| Crystal | Symmetry | Theory | Phonon free energy Fph(1000 K) [meV/atom] |
|---|---|---|---|
| HoTmO₃ | Pnma, orthorhombic | ML-r²SCAN | -277 |
| PdTl | Pnma, orthorhombic | ML-r²SCAN | -566 |
| Sr₂FeScO₅ | P2₁/c, monoclinic | ML-r2SCAN+U | -258 |
| Rb2TlGe3SbO9 | P21 | ML-r²SCAN | -298 |
| MgAuF5 | P-1 | ML-r²SCAN | -281 |
| Sn₃MoO₆ | R3̄, rhombohedral | ML-r2SCAN+U | -274 |
| MgI₂ (magnesium iodide) | P3̄m1, trigonal | ML-r2SCAN+rVV10 | -503 |
| LaNaSnSe₃ | P2₁/m, monoclinic | ML-r2SCAN+rVV10 | -489 |
| Ga₈As₇P | F4̄3m, cubic | ML-r2SCAN+rVV10 | -366 |
| CeNF | P4/nmm | ML-r²SCAN | -278 |
| BaCa11C24 | Pm | ML-r²SCAN | -189 |
| Na₂SnO₂(BO₃) | Cmcm, orthorhombic | ML-r2SCAN+U | -211 |
| HgGa₂Te₄ (mercury gallium telluride) | I4̄2m, tetragonal | ML-r2SCAN+rVV10 | -515 |
| Ca₆SnO₈ | Fm3̄m, cubic | ML-r²SCAN | -228 |
| CoSbSe₃ | Pnma, orthorhombic | ML-r²SCAN | -418 |
| Be2SeS | I-42d | ML-r2SCAN+rVV10 | -200 |